Surrogate-model predictions

| Compound | Space group | System | Functional | Binding energy (positive if they attract) (Fe_Hf(-2) + Cu_i(+1) → Fe_Hf–Cu_i(-1)) [eV] |
|---|---|---|---|---|
| monoclinic HfO2 | P21/c | Fe replacing a Hf atom paired with interstitial Cu | surrogate HSE06 | 1.29 |